Estimated by a model fitted to DFT

According to ML-predicted r²SCAN+rVV10, the MnSb (101̄0) (P6₃/mmc)/AlInP₂ (001) (P4̄m2) [zincblende (100)] interface (remark: this method failed a lab check: work of separation) has a work of separation per unit area of 1.12 J/m^2.